# Predictions of a model fitted to DFT for known or invented materials (not first-principles results)

crystal	space group	method	sunlight absorbed by an opaque piece [%]
N6InGe	P4/mmm	ML-r²SCAN	68.6
SrAg2Sb2	P4/nmm	ML-r2SCAN+rVV10	49.5
YV2Al4	I4/mmm	ML-r²SCAN	48.3
Sr6Ca4V10Sn5	P4/mbm	ML-r²SCAN	52.2
Pd2PtZn3	P4/mmm	ML-r²SCAN	32.8
La12ScSn3	P4/mmm	ML-r²SCAN	34.5
Ge3Bi2Sb2As	P4mm	ML-r2SCAN+rVV10	20.4
Yb2IrPdN	P4/mmm	ML-r²SCAN	42.3
Sc2IrPdSi4	Amm2	ML-r²SCAN	44.6
W3Cu	C2/m	ML-r²SCAN	37.9
SnHf2Te4	C2/m	ML-r2SCAN+rVV10	58.7
AlSi	P4/nmm	ML-r²SCAN	34.4
Ca5Au4B	R-3	ML-r²SCAN	34.7
PtBiGe	F-43m	ML-r²SCAN	35.3
Mg4Pd15Au5F8	Pbam	ML-r²SCAN	48.0
Ti2MoIn3	Cmmm	ML-r²SCAN	45.7
AlIr4Cu	P4/mmm	ML-r²SCAN	31.2
NiPt2Te4	C2/m	ML-r²SCAN	34.5
Ca3Pt4Fe7	C2/m	ML-r²SCAN	39.7
Mg4Pt3Au	R-3m	ML-r²SCAN	21.3
Y2Ti3Co5AgPd9	P-6m2	ML-r²SCAN	41.2
Ba4PdPt3	Pmm2	ML-r²SCAN	55.9
VMn2Ga5	I4/mmm	ML-r²SCAN	43.4
CoCuAl	I4mm	ML-r²SCAN	40.8
SrAg4Au2	Cmmm	ML-r²SCAN	27.9
In5P18	P3m1	ML-r2SCAN+rVV10	62.8
Mg3Y2TaSb6	C2/m	ML-r²SCAN	55.2
TiMoGeC	P63mc	ML-r²SCAN	43.7
La5Ga5B4Au6	P21/m	ML-r²SCAN	42.8
PtMg2	C2/m	ML-r²SCAN	30.9
CaCuIn2Sn	Pm	ML-r²SCAN	35.0
In3S4	Cmmm	ML-r²SCAN	64.3